{"compound": "hexagonal aluminum monosulfide (AlS)", "space_group": "P-6m2", "system": "temp. 300 K", "method": "ML-r2SCAN+rVV10", "thermal diffusivity of the lattice [mm²/s]": 20.3}
{"compound": "trigonal Sr5P4O15", "space_group": "P-3c1", "system": "temp. 300 K", "method": "ML-DFT (r2SCAN)", "thermal diffusivity of the lattice [mm²/s]": 0.47}
{"compound": "orthorhombic Ag3ZrYTe4O", "space_group": "Cmm2", "system": "temp. 300 K", "method": "ML-r2SCAN+rVV10", "thermal diffusivity of the lattice [mm²/s]": 0.40}
{"compound": "orthorhombic CaPd2ZnO6", "space_group": "Cmmm", "system": "temp. 300 K", "method": "ML-DFT (r2SCAN)", "thermal diffusivity of the lattice [mm²/s]": 4.1}
{"compound": "monoclinic WMgSmNaO6", "space_group": "P21", "system": "temp. 300 K", "method": "ML-r2SCAN+U", "thermal diffusivity of the lattice [mm²/s]": 1.47}
{"compound": "MgBe2Te3", "space_group": "Cc", "system": "at 300 K", "method": "ML-DFT (r2SCAN)", "thermal diffusivity of the lattice [mm²/s]": 11.6}
{"compound": "monoclinic MoZrO5", "space_group": "C2/c", "system": "temp. 300 K", "method": "ML-DFT (r2SCAN)", "thermal diffusivity of the lattice [mm²/s]": 1.03}
{"compound": "trigonal Ta2Pb2Zn2O9", "space_group": "P-3c1", "system": "temp. 300 K", "method": "ML-r2SCAN+U", "thermal diffusivity of the lattice [mm²/s]": 0.49}
{"compound": "Au7P10I", "space_group": "P-31m", "system": "at 300 K", "method": "ML-DFT (r2SCAN)", "thermal diffusivity of the lattice [mm²/s]": 1.88}
{"compound": "tetragonal Y2CaBaF10", "space_group": "I4/mmm", "system": "temp. 300 K", "method": "ML-DFT (r2SCAN)", "thermal diffusivity of the lattice [mm²/s]": 0.96}
{"compound": "monoclinic VNaK2O4", "space_group": "C2/m", "system": "temp. 300 K", "method": "ML-DFT (r2SCAN)", "thermal diffusivity of the lattice [mm²/s]": 0.56}
{"compound": "HgCdAt4", "space_group": "P-4m2", "system": "at 300 K", "method": "ML-r2SCAN+rVV10", "thermal diffusivity of the lattice [mm²/s]": 0.362}
{"compound": "orthorhombic RhCa2H5", "space_group": "Pbam", "system": "temp. 300 K", "method": "ML-DFT (r2SCAN)", "thermal diffusivity of the lattice [mm²/s]": 2.46}
{"compound": "monoclinic ZrNiNa2O4", "space_group": "Pc", "system": "temp. 300 K", "method": "ML-r2SCAN+U", "thermal diffusivity of the lattice [mm²/s]": 1.74}
{"compound": "monoclinic W2Co2Nd2LiNaO12", "space_group": "C2/m", "system": "temp. 300 K", "method": "ML-r2SCAN+U", "thermal diffusivity of the lattice [mm²/s]": 1.01}
{"compound": "rhombohedral SbBSeS", "space_group": "R3", "system": "temp. 300 K", "method": "ML-DFT (r2SCAN)", "thermal diffusivity of the lattice [mm²/s]": 1.87}
{"compound": "Cd2AlAsS2", "space_group": "Imm2", "system": "at 300 K", "method": "ML-r2SCAN+rVV10", "thermal diffusivity of the lattice [mm²/s]": 4.8}
{"compound": "rhombohedral SrS3Mn3CrO12", "space_group": "R3", "system": "temp. 300 K", "method": "ML-r2SCAN+U", "thermal diffusivity of the lattice [mm²/s]": 0.74}
{"compound": "triclinic Tl2Te3O7", "space_group": "P-1", "system": "temp. 300 K", "method": "ML-DFT (r2SCAN)", "thermal diffusivity of the lattice [mm²/s]": 0.318}
{"compound": "Ba2CdUO6", "space_group": "P21/c", "system": "at 300 K", "method": "ML-DFT (r2SCAN)", "thermal diffusivity of the lattice [mm²/s]": 0.83}
{"compound": "tetragonal MoCr14O24", "space_group": "I4/mmm", "system": "temp. 300 K", "method": "ML-r2SCAN+U", "thermal diffusivity of the lattice [mm²/s]": 6.7}
{"compound": "monoclinic PB2O4", "space_group": "C2/c", "system": "temp. 300 K", "method": "ML-r2SCAN+U", "thermal diffusivity of the lattice [mm²/s]": 6.3}
{"compound": "CdZnS2", "space_group": "Pmc21", "system": "at 300 K", "method": "ML-DFT (r2SCAN)", "thermal diffusivity of the lattice [mm²/s]": 6.3}
{"compound": "monoclinic AgCu7RaK7F24", "space_group": "C2/m", "system": "temp. 300 K", "method": "ML-DFT (r2SCAN)", "thermal diffusivity of the lattice [mm²/s]": 0.369}